| crystal | space group | functional | spin polarization P at the Fermi energy [%] |
|---|---|---|---|
| Cr3Ni12Zn | P4/mmm | ML-DFT-r2SCAN | 74 |